| formula | space group | method | atomisation energy per atom [eV atom⁻¹] |
|---|---|---|---|
| orthorhombic CaLa2Sn2 | Cmcm | ML-r2SCAN meta-GGA | 4.10 |